ML estimates for materials that may not exist (not calculations):

amorphous SiO2/HfO2 with an oxide layer of 75% B and 25% Ga by ML-r²SCAN (remark: a learned potential made the glass; this method failed a lab check; the HfO2 is largely crystalline) -> threshold shift -0.067 V
amorphous SiO2/HfO2 with an oxide layer of 75% Mo and 25% Mg by ML-r²SCAN (remark: a learned potential made the glass; this method failed a lab check; the HfO2 is largely crystalline) -> threshold shift -0.246 V
amorphous SiO2/HfO2 with an oxide layer of 50% Ga and 50% V by ML-r²SCAN (remark: a learned potential made the glass; this method failed a lab check; the HfO2 is largely crystalline) -> threshold shift -0.018 V
amorphous SiO2/HfO2 with an oxide layer of 75% Li and 25% V by ML-r²SCAN (remark: a learned potential made the glass; this method failed a lab check; the HfO2 is largely crystalline) -> threshold shift -0.825 V
amorphous SiO2/HfO2 gate stack with NbO_x dipole layer by ML-r²SCAN (remark: a learned potential made the glass; this method failed a lab check; the HfO2 is largely crystalline) -> threshold shift -0.238 V
a-SiO2/(Sn,B)Ox/a-HfO2 (Sn:B = 75:25 in the interlayer) by ML-r²SCAN (remark: a learned potential made the glass; this method failed a lab check; the HfO2 is largely crystalline) -> threshold shift -0.041 V
amorphous SiO2/HfO2 with an oxide layer of Nd, at 3.6×10¹⁴ cations/cm² by ML-r²SCAN (remark: a learned potential made the glass; this method failed a lab check; the HfO2 is largely crystalline) -> threshold shift -0.574 V
a-SiO2/(Mg,Zr)Ox/a-HfO2 (Mg:Zr = 50:50 in the interlayer) by ML-r²SCAN (remark: a learned potential made the glass; this method failed a lab check; the HfO2 is largely crystalline) -> threshold shift -0.186 V
amorphous SiO2/HfO2 with an oxide layer of 50% Ca and 50% Sn, at 3.6×10¹⁴ cations/cm² by ML-r²SCAN (remark: a learned potential made the glass; this method failed a lab check; the HfO2 is largely crystalline) -> threshold shift -0.467 V
amorphous SiO2/HfO2 gate stack with YbO_x dipole layer by ML-r²SCAN (remark: a learned potential made the glass; this method failed a lab check; the HfO2 is largely crystalline) -> threshold shift -0.253 V
a-SiO2/(La,U)Ox/a-HfO2 (La:U = 50:50 in the interlayer) by ML-r²SCAN (remark: a learned potential made the glass; this method failed a lab check; the HfO2 is largely crystalline) -> threshold shift -0.327 V
amorphous SiO2/HfO2 with an oxide layer of 75% In and 25% Ga by ML-r²SCAN (remark: a learned potential made the glass; this method failed a lab check; the HfO2 is largely crystalline) -> threshold shift -0.109 V
a-SiO2/(Lu,Nb)Ox/a-HfO2 (Lu:Nb = 50:50 in the interlayer) by ML-r²SCAN (remark: a learned potential made the glass; this method failed a lab check; the HfO2 is largely crystalline) -> threshold shift -0.066 V
a-SiO2/(Bi,B)Ox/a-HfO2 (Bi:B = 75:25 in the interlayer) by ML-r²SCAN (remark: a learned potential made the glass; this method failed a lab check; the HfO2 is largely crystalline) -> threshold shift -0.702 V
a-SiO2/(Pa,B)Ox/a-HfO2 (Pa:B = 75:25 in the interlayer) by ML-r²SCAN (remark: a learned potential made the glass; this method failed a lab check; the HfO2 is largely crystalline) -> threshold shift -0.235 V
amorphous SiO2/HfO2 with an oxide layer of 50% La and 50% Sn by ML-r²SCAN (remark: a learned potential made the glass; this method failed a lab check; the HfO2 is largely crystalline) -> threshold shift -0.366 V
amorphous SiO2–HfO2 dielectric stack whose Ba–Zr–O interlayer contains 10.9×10¹⁴ cations per square centimetre (50% Ba and 50% Zr) by ML-r²SCAN (remark: a learned potential made the glass; this method failed a lab check; the HfO2 is largely crystalline) -> threshold shift -0.860 V
amorphous SiO2/HfO2 with an oxide layer of 50% La and 50% Nb, at 10.9×10¹⁴ cations/cm² by ML-r²SCAN (remark: a learned potential made the glass; this method failed a lab check; the HfO2 is largely crystalline) -> threshold shift -0.374 V
amorphous SiO2/HfO2 with an oxide layer of 50% Ce and 50% Ta by ML-r²SCAN (remark: a learned potential made the glass; this method failed a lab check; the HfO2 is largely crystalline) -> threshold shift -0.438 V
a-SiO2/(Pm,Ga)Ox/a-HfO2 (Pm:Ga = 75:25 in the interlayer) by ML-r²SCAN (remark: a learned potential made the glass; this method failed a lab check; the HfO2 is largely crystalline) -> threshold shift -0.436 V
amorphous SiO2/HfO2 with an oxide layer of Gd, at 10.9×10¹⁴ cations/cm² by ML-r²SCAN (remark: a learned potential made the glass; this method failed a lab check; the HfO2 is largely crystalline) -> threshold shift -0.446 V
a-SiO2/(Pb,Nb)Ox/a-HfO2 (Pb:Nb = 75:25 in the interlayer) by ML-r²SCAN (remark: a learned potential made the glass; this method failed a lab check; the HfO2 is largely crystalline) -> threshold shift -0.725 V
a-SiO2/(La,Nd)Ox/a-HfO2 (La:Nd = 75:25 in the interlayer) by ML-r²SCAN (remark: a learned potential made the glass; this method failed a lab check; the HfO2 is largely crystalline) -> threshold shift -0.631 V
amorphous SiO2/HfO2 with an oxide layer of 75% Sc and 25% V by ML-r²SCAN (remark: a learned potential made the glass; this method failed a lab check; the HfO2 is largely crystalline) -> threshold shift -0.151 V